Calculated results with some random noise added

approximate HSE predicts that the Sn–Li complex (Sn_Hf–Li_i) in monoclinic hafnium dioxide in P21/c has a binding energy of the complex for Sn_Hf′′ + Li_i• → (Sn_Hf-Li_i)′ (isolated defects minus complex) of 0.34 eV. approximate HSE gives the Mg–S complex (Mg_C–S_C) in diamond (carbon) a binding energy of the complex for E_F at the VBM (isolated defects minus complex) of 1.26 eV. approximate HSE gives the C–O complex (C_B–O_N) in c-boron nitride a binding energy of the complex for C_B• + O_N• → (C_B-O_N)•• (isolated defects minus complex) of -1.74 eV. approximate HSE predicts that the P–P complex (P_Si–P_Si) in orthorhombic disilicon dinitride oxide (Si2N2O) in Cmc21 has a binding energy of the complex for neutral pair from neutral constituents (isolated defects minus complex) of 3.02 eV. approximate HSE predicts that the Mg–N complex (Mg_Al–N_O) in alpha-aluminium oxide has a binding energy of the complex for Mg_Al× + N_O••• → (Mg_Al-N_O)••• (isolated defects minus complex) of 1.73 eV. approximate HSE predicts that the F–vacancy complex (F_S–v_Mo) in 2H-molybdenum(IV) sulfide in P63/mmc has a binding energy of the complex for F_S× + v_Mo′′ → (F_S-v_Mo)′′ (isolated defects minus complex) of 2.18 eV. approximate HSE predicts that the Ti–Zr complex (Ti_Al–Zr_Al) in 2H-aluminum nitride has a binding energy of the complex for Ti_Al′ + Zr_Al′ → (Ti_Al-Zr_Al)′′ (isolated defects minus complex) of 0.23 eV. approximate HSE gives the Be–Sn complex (Be_In–Sn_In) in zinc-blende indium(III) phosphide in F-43m a binding energy of the complex for E_F at the CBM (isolated defects minus complex) of -0.02 eV. approximate HSE predicts that the Zr–H complex (Zr_Ga–H_i) in β-gallia has a binding energy of the complex for Zr_Ga• + H_i• + 2 e⁻ → (Zr_Ga-H_i)× (isolated defects minus complex) of 0.12 eV. approximate HSE gives the Cl–Mo complex (Cl_S–Mo_W) in 2H-tungsten disulphide a binding energy of the complex for neutral pair from neutral constituents (isolated defects minus complex) of 0.61 eV. approximate HSE predicts that In on Sn's site next to a vacancy of Sn in α-SnO in P4/nmm has a binding energy of the complex for neutral pair from neutral constituents (isolated defects minus complex) of 0.1 eV. approximate HSE predicts that the B–Sc complex (B_C–Sc_Si) in 4H-silicon carbide in P63mc (remark: B_C–Sc_Si can rearrange into a lower defect) has a binding energy of the complex for neutral pair from neutral constituents (isolated defects minus complex) of 1.79 eV. approximate HSE predicts that the N–vacancy complex (N_O–v_Y) in bixbyite yttrium(III) oxide has a binding energy of the complex for N_O•••• + v_Y× → (N_O-v_Y)•••• (isolated defects minus complex) of 4.65 eV. approximate HSE gives a divacancy (V2) (v_Si–v_Si) in diamond cubic silicon a binding energy of the complex for v_Si′ + v_Si′ → (v_Si-v_Si)′′ (isolated defects minus complex) of 1.72 eV. approximate HSE gives the Be–Zn complex (Be_Ga–Zn_Ga) in wurtzite gallium(III) nitride in P63mc (remark: the host may rearrange around Be_Ga–Zn_Ga(+1)) a binding energy of the complex for Be_Ga× + Zn_Ga× + h⁺ → (Be_Ga-Zn_Ga)• (isolated defects minus complex) of 0.39 eV. approximate HSE predicts that the Al–Al complex (Al_Si–Al_Si) in beta-silicon nitride in P63/m has a binding energy of the complex for Al_Si′ + Al_Si′ → (Al_Si-Al_Si)′′ (isolated defects minus complex) of -0.83 eV. approximate HSE predicts that the N–P complex (N_O–P_Si) in tetragonal hafnium orthosilicate (HfSiO4) in I41/amd (remark: N_O–P_Si(+6) may not be converged; the host may rearrange around N_O–P_Si(+6); N_O(+5) may not be converged; the host may rearrange around N_O(+5)) has a binding energy of the complex for N_O••••• + P_Si• → (N_O-P_Si)•••••• (isolated defects minus complex) of -1.31 eV. approximate HSE gives the Sr–Sr complex (Sr_Zr–Sr_Zr) in monoclinic zirconium oxide (remark: the host may rearrange around Sr_Zr–Sr_Zr(0); the host may rearrange around Sr_Zr(0)) a binding energy of the complex for Sr_Zr× + Sr_Zr× → (Sr_Zr-Sr_Zr)× (isolated defects minus complex) of 1.54 eV. approximate HSE gives Na on Zn's site next to interstitial H in zinc-blende ZnS in F-43m a binding energy of the complex for Na_Zn′ + H_i′ → (Na_Zn-H_i)′′ (isolated defects minus complex) of -0.32 eV. approximate HSE gives Ge on La's site next to a vacancy of La in hexagonal La2O3 in P-3m1 (remark: the host may rearrange around Ge_La–v_La(0); Ge_La–v_La can rearrange into a lower defect; the host may rearrange around v_La(-1)) a binding energy of the complex for Ge_La• + v_La′ → (Ge_La-v_La)× (isolated defects minus complex) of 0.4 eV. approximate HSE gives Mg on Al's site next to interstitial H in rhombohedral LaAlO3 in R-3c a binding energy of the complex for E_F at midgap (isolated defects minus complex) of 0.43 eV. approximate HSE predicts that N on P's site next to a vacancy of Ga in zinc-blende GaP in F-43m (remark: N_P–v_Ga can rearrange into a lower defect; v_Ga can rearrange into a lower defect) has a binding energy of the complex for N_P× + v_Ga′′ → (N_P-v_Ga)′′ (isolated defects minus complex) of 0.24 eV. approximate HSE gives the N–vacancy complex (N_O–v_O) in c-indium sesquioxide (remark: the host may rearrange around N_O–v_O(+6); N_O–v_O(+6) may not be converged) a binding energy of the complex for N_O•••• + v_O•• → (N_O-v_O)•••••• (isolated defects minus complex) of -2.54 eV. approximate HSE predicts that the Mg–N complex (Mg_Ti–N_O) in anatase titania in I41/amd (remark: Mg_Ti–N_O(+5) has rearranged away from the named sites; Mg_Ti–N_O(+5) may not be converged; the host may rearrange around N_O(+7); N_O(+7) may not be converged) has a binding energy of the complex for Mg_Ti′′ + N_O••••••• → (Mg_Ti-N_O)••••• (isolated defects minus complex) of 3.07 eV. approximate HSE gives Li on Zn's site next to Sn on Ga's site in InGaZnO4 in P2/m (an ordered alloy) a binding energy of the complex for Li_Zn′ + Sn_Ga• → (Li_Zn-Sn_Ga)× (isolated defects minus complex) of 0.45 eV. approximate HSE predicts that Al on Sc's site next to Zr on Sc's site in cubic Sc2O3 in Ia-3 has a binding energy of the complex for neutral pair from neutral constituents (isolated defects minus complex) of -0.14 eV. approximate HSE gives C on Ge's site next to P on Ge's site in diamond-cubic Ge in Fd-3m a binding energy of the complex for C_Ge× + P_Ge• → (C_Ge-P_Ge)• (isolated defects minus complex) of -0.4 eV. approximate HSE gives Al on Mg's site next to Ga on Mg's site in MgO in Fm-3m a binding energy of the complex for Al_Mg• + Ga_Mg• → (Al_Mg-Ga_Mg)•• (isolated defects minus complex) of -0.33 eV. approximate HSE gives the As–As complex (As_B–As_B) in cubic boron arsenide in F-43m a binding energy of the complex for As_B• + As_B•• → (As_B-As_B)••• (isolated defects minus complex) of -0.96 eV. approximate HSE gives the Be–Zn complex (Be_Ga–Zn_Ga) in CuAu-I ordered GaInAs2 (alloy with ordered site occupancy) a binding energy of the complex for Be_Ga′ + Zn_Ga′ → (Be_Ga-Zn_Ga)′′ (isolated defects minus complex) of -0.18 eV. approximate HSE gives Ga on Hf's site next to Y on Zr's site in HfZrO4 in Pc (an ordered alloy) (remark: Ga_Hf–Y_Zr(-4) can rearrange into a lower defect; some electrons of Ga_Hf–Y_Zr(-4) may be the host's own; the host may rearrange around Ga_Hf–Y_Zr(-4); some electrons of Ga_Hf(-3) may be the host's own; the host may rearrange around Ga_Hf(-3)) a binding energy of the complex for Ga_Hf′′′ + Y_Zr′ → (Ga_Hf-Y_Zr)′′′′ (isolated defects minus complex) of -0.3 eV. approximate HSE predicts that the N–vacancy complex (N_As–v_As) in zinc-blende gallium(III) arsenide in F-43m (remark: N_As–v_As can rearrange into a lower defect; v_As can rearrange into a lower defect) has a binding energy of the complex for N_As× + v_As′ → (N_As-v_As)′ (isolated defects minus complex) of 0.48 eV.